Estimated by a model fitted to DFT

Crystal	Space group	System	Method	Remark	Result
alpha-Al2O3	R-3c	W on Al's site next to interstitial H	ML-predicted HSE06	shallow levels aren't counted	trap depth E_c − E_t (+/0) 3.61 eV
beta-Si3N4	P63/m	Ba on Si's site next to interstitial H	surrogate HSE06	shallow levels aren't counted	trap depth E_c − E_t (+/0) 4.56 eV
diamond cubic silicon	Fd-3m	Fe–O defect pair (Fe(i)–O(Si))	ML-predicted HSE06	shallow levels aren't counted	trap depth E_c − E_t (+/0) 0.73 eV
low quartz (silicon dioxide)	-	N–Li defect pair (NO–LiSi)	ML-HSE06	shallow levels aren't counted	trap depth E_c − E_t (2+/+) 6.17 eV